Estimated by a model fitted to DFT

With ML-predicted r2SCAN+rVV10, we obtain for Ta2C(0001) [P-3m1] grown on V2O5(001) [P21/m] (remark: this method failed a lab check: work of separation) a work per unit area to separate the interface into two free surfaces of 3.5 J m-2.